Estimates from a network trained on simulations for known or invented materials.

When Zn at the Be position in Ag2BeGeSe4 (I-4, no. 82) (in the growth that favours it most) is calculated with ML-r²SCAN with HSE06 band edges (remark: further charges may be stable), the midgap formation energy is 0.0 eV.
We ran ML-r²SCAN with HSE06 band edges on a missing Cu atom in CuLaS2 (P2_1/c, no. 14) (in the growth that favours it most) (remark: further charges may be stable) and found that its midgap formation energy is -0.2 eV.
When F6SiTl2 (P2, no. 3) is calculated with ML-r²SCAN (remark: without LO-TO splitting), the highest phonon wavenumber at q = 0 (without LO–TO splitting) is 742 cm⁻¹.
We ran ML-r²SCAN on BiCrFeO6 (P4_2nm, no. 102) and found that its me* is 2.7 m0.
When melt-quenched amorphous Si0.62Se0.38 is calculated with ML-r²SCAN (remark: a learned potential made the glass), the static relative permittivity εr is 9.
We ran ML-HSE on Pt at the Ge position in Ca2Ge3O8 (C2/m, no. 12) (remark: further charges may be stable) and found that its acceptor level (0/-1) above Ev is 4.2 eV.
We ran ML-r²SCAN on Ga9Ir2Y3 (Immm, no. 71) and found that its plasma frequency is 3.1 eV.
When La15Mo9O2Rb10 (10-10) (P6_3mc, no. 186) is calculated with ML-r²SCAN, the specific surface energy is 0.3 J/m2.
When C6CaMn2N6 (P-31m, no. 162) is calculated with ML-r²SCAN (remark: without LO-TO splitting), the highest phonon wavenumber at q = 0 (without LO–TO splitting) is 2265 cm⁻¹.
When the (11-22) surface of NiSrRuGeO6 (P63/mmc) is calculated with ML-r²SCAN, the specific surface energy is 1.2 J/m2.
When Sc2U3In2Sb4Pt5 (Cmce) is calculated with ML-r²SCAN, the modulus of rigidity is 43 GPa.
When C19H13CuO2 (P2_1, no. 4) is calculated with ML-r²SCAN+rVV10, the hole mass is 8 m0.
We ran ML-r²SCAN+rVV10 on C14H7N4O12Rb (P-1, no. 2) and found that its me* is 9 m0.
When NbAs(001) (I4_1md) on MgGeO3(110) (C2/c), fit 2 is calculated with ML-r²SCAN+rVV10 with HSE06 band edges (remark: this method failed a lab check), the n-SBH is 0.5 eV.
We ran ML-r²SCAN+rVV10 on the B-type pentoxide-type Nb2O5(111)–Au(111) interface (remark: this method failed a lab check) and found that its work of separation W_sep is 0.5 J/m2.
We ran ML-r²SCAN on melt-quenched amorphous Zn0.37Sn0.28Si0.19Al0.16O1.55 (remark: a learned potential made the glass) and found that its static relative permittivity εr is 11.
We ran ML-r²SCAN on KNaEuVO5 (P4/nmm) and found that its me* is 25 m0.
When the crystalline Nb3IrC4–amorphous HfSiO4 interface, with 7 O/nm² at the interface is calculated with ML-r²SCAN (remark: a learned potential made the glass), the work per unit area to separate the interface without relaxation is 1.4 J/m2.
We ran ML-r²SCAN on the As–S exchange defect in AsS3Sc (R-3, no. 148) (charge: 0) and found that its formation energy of a pair of neighbouring anti-site defects is 2.5 eV.
We ran ML-HSE06 + SOC on the junction between InxGa1−xAs (x = 0.9375) and AlxGa1−xSb (x = 0.4375), strained to GaSb (001) (remark: this method failed a lab check) and found that its band offset CBM(Al0.4375Ga0.5625Sb) − CBM(In0.9375Ga0.0625As) is 1.3 eV.
We ran ML-r²SCAN on Ag2F4Li3 (P-3m1, no. 164) and found that its plasma frequency is 3.2 eV.
We ran an ML model of the study of adsorption in HSE06 (starting from r²SCAN's structures) on the (201) surface of Ga13Co3Ni26Os6 (C2) and found that its HSE06 ΔE_ads(H) is -0.9 eV.
When the PtTe–1L-HfSe2 interface is calculated with ML-r²SCAN+rVV10 with HSE06 band edges (remark: this method failed a lab check), the n-SBH is 0.3 eV.
When Ni3Al4O9 (C2/m) is calculated with ML-r²SCAN, the modulus of rigidity is 103 GPa.